# Machine-learning estimates for known or invented materials

ML-RPBE gives the Mo6Pb2B (11-21) surface (P-62m) a DFT-RPBE adsorption energy E_ads of O of -1.44 eV. ML-r2SCAN+rVV10 with HSE06 band edges predicts that baddeleyite-structured ZrO2(001) covered by CuAu(101) has an n-type Schottky barrier of 1.46 eV. ML-DD-RSH-CAM predicts that substitutional Si on the B site (Si_B) in CaAl2O(BO3)2 (R-3c) (remark: further charges may be stable) has a (0/−) defect level above the top of the valence band of 7.15 eV. ML-r2SCAN predicts that the a-SiO2/a-HfO2 heterostructure with a ternary oxide interlayer of 75 cation% Ce and 25 cation% Dy (remark: a learned potential made the glass; this method failed a lab check; the HfO2 is largely crystalline) has a ΔV_T of -0.458 V. ML-r2SCAN predicts that the BaHg2Sn2 (101) surface (P4/nmm) has a work function φ of 3.01 eV. ML-r2SCAN gives the (100) surface of La2RhAgCu (P21/m) a work function φ of 2.83 eV. ML-r2SCAN gives K2Ba2CeTiTa2O12 (R-3m) an ion-clamped dielectric constant (r²SCAN) of 5.06. ML-r2SCAN predicts that the ordered Sr0.5Ca0.5S (001) surface (Pmmn) (from the bulk band edges) has an ionization energy of 4.80 eV.